# A fitted model's guesses for real and hypothetical materials (not simulated directly)

compound	symmetry	method	predicted band gap [eV]
AlMgGdSiN$_4$	I-4	ML-DFT-HSE06	4.06
ScO$_2$H	I4/m	ML-DFT-HSE06	5.75
Rb$_3$RaB$_2$O$_6$	P-3m1	ML-DFT-HSE06	0.00
PtMn3Ge8S16	P-4m2	ML-DFT-HSE06	0.66
ZrGe$_{11}$B$_{14}$N$_{26}$	Pm	ML-GW (G0W0@r2SCAN)	2.32
In$_5$P$_3$S$_3$	Pmm2	ML-G0W0 with spin-orbit coupling	1.78
InPtCa$_2$O$_6$	P2$_1$/c	ML-DFT-HSE06	0.24
Lu$_2$SiF$_8$	C2/m	ML-DFT-HSE06	5.23
Rh$_3$Sc$_2$Si	R-3m	ML-DFT-HSE06	0.00
NbTiHf$_7$N$_8$	Pm	ML-DFT-HSE06	0.00
V$_5$CrF$_{24}$	P2	ML-DFT-HSE06	2.73
HgAg$_{48}$S$_{23}$	Amm2	ML-GW (G0W0@r2SCAN)	1.17